Estimates for ideal, clean interfaces

estimated r2SCAN+rVV10 gives I41md NbP(001) on R-3c FeBO3(10-14) (remark: this method failed a lab check: work of separation) a work of separation of 2.65 J/m^2.